Properties predicted by machine learning for real and hypothetical materials.

ML-r2SCAN run on SrNiSbSn (space group #229) finished: formation energy with spin-orbit coupling = -0.56 eV/atom
ML-r2SCAN run on La3IrGa (space group P4/nmm) finished: permittivity at 633 nm (ε2) = 19.1
ML-r2SCAN+rVV10 run on BaMg₂Bi₂(0001) [P3̄m1] covered by Bi₂GeTe₄(0001) [R3̄m], coincidence cell 2 finished: shortest distance across = 3.03 Å
ML-r2SCAN run on Zn₂Nb₃Ta₃Sc₆ (space group #71) finished: least unscreened plasma energy over polarisations = 1.98 eV